Estimates for ideal, clean interfaces

| compound | method | remark | work of separation [J/m²] |
|---|---|---|---|
| R-3 MgPSe3(0001) on Cmcm BaPdS2(110) | estimated r2SCAN+rVV10 | - | 0.34 |
| TiGe2(111) grown on MgAg(110) | estimated r2SCAN+rVV10 | - | 1.62 |
| P63/mcm Sc5Ge3(0001) on P63mc PbI2(0001) [4H polytype] | estimated r2SCAN+rVV10 | this method failed a lab check: work of separation | 1.43 |
| P-3m1 TiTe2(0001) on R-3m RbTmS2(10-14) | estimated r2SCAN+rVV10 | this method failed a lab check: work of separation | 0.31 |
| Pnma SrRuO3(010) on Fm-3m ErSb(100) | estimated r2SCAN+rVV10 | - | 2.99 |
| RhSi(111) grown on RbBr(100) | estimated r2SCAN+rVV10 | this method failed a lab check: work of separation | 0.61 |
| Fd-3m TiW(110) [bcc (110)] on P63/mmc CuS(0001) | estimated r2SCAN+rVV10 | - | 4.38 |
| V2AlC(0001) grown on Sr(10-11) | estimated r2SCAN+rVV10 | - | 1.99 |
| P6/mmm LaCu2(10-11) on Fd-3m MgAl2O4(110) | estimated r2SCAN+rVV10 | this method failed a lab check: work of separation | 1.35 |
| Fm-3m NdTe(100) on Fm-3m NaF(100) | estimated r2SCAN+rVV10 | this method failed a lab check: work of separation | 0.42 |
| Ag(110) grown on LiB3O5(100) | estimated r2SCAN+rVV10 | this method failed a lab check: work of separation | 0.65 |
| Ti2GaC(0001) grown on In(110) | estimated r2SCAN+rVV10 | - | 3.02 |
| BiTaO4(010) grown on BaSnO3(110) | estimated r2SCAN+rVV10 | - | 0.88 |
| K3P(10-10) grown on HfSe2(0001) | estimated r2SCAN+rVV10 | - | 0.54 |
| BaSnO3(110) grown on FeSe2(101) | estimated r2SCAN+rVV10 | - | 0.98 |
| BaB2Se6(001) grown on Mg2Si(110) | estimated r2SCAN+rVV10 | - | 0.73 |
| TiRu(110) grown on Pb2OClF(111) | estimated r2SCAN+rVV10 | this method failed a lab check: work of separation | 2.08 |
| Ni3P(100) grown on NdSb(100) | estimated r2SCAN+rVV10 | - | 2.3 |
| Hf5Ge3(10-10) grown on cubic GaN(110) | estimated r2SCAN+rVV10 | this method failed a lab check: work of separation | 3.56 |
| Cmcm Hf3AlN(021) on I4/mcm TiSb2(101) | estimated r2SCAN+rVV10 | - | 2.76 |
| SrTl(110) grown on CuInS2(101) | estimated r2SCAN+rVV10 | this method failed a lab check: work of separation | 1.57 |
| ThN(100) grown on NaF(100) | estimated r2SCAN+rVV10 | this method failed a lab check: work of separation | 0.52 |
| NdPt2(100) grown on Bi2SiO5(110) | estimated r2SCAN+rVV10 | this method failed a lab check: work of separation | 2.64 |
| NdMg2(110) grown on NiAl(110) | estimated r2SCAN+rVV10 | - | 2.34 |